Formula; Symmetry; System; Theory; Remark; Result
amorphous Ge11As11Se78; -; -; ML-r2SCAN with HSE06's shift; "a learned potential made the glass; this method failed a lab check"; predicted optical band gap Eg from the Tauc plot 1.65 eV
CdSe/In0.375Al0.625As0.5Sb0.5 on GaSb(001); -; -; ML-HSE06 + spin-orbit coupling; this method failed a lab check; Ev(first layer) - Ev(second layer) -0.98 eV
triclinic C10H9TlF3N3O3S; P-1; -; ML-r2SCAN+rVV10; -; shear modulus of elasticity 5.6 GPa
NbPtSi–silicon(001) interface, with Zn segregated at the interface; -; -; ML-r2SCAN with HSE06 band edges; this method failed a lab check; Schottky barrier to the conduction band 0.61 eV
amorphous Mo78Al22; -; -; ML-r²SCAN; "a learned potential made the glass; the modulus is about 15% above a fully relaxed glass's"; elastic modulus 173 GPa
Pr3Zn4P6Pd2; Fmm2; (100) surface; ML-r²SCAN; -; work function φ 4.15 eV
monoclinic Li4NbVBi2O11; C2/c; -; ML-r²SCAN; without LO-TO splitting; highest Γ-point phonon frequency 851 1/cm
Sc3RuC4–cadmium selenide (10-10) interface; -; -; ML-r2SCAN with HSE06 band edges; this method failed a lab check; Schottky barrier to the conduction band -0.30 eV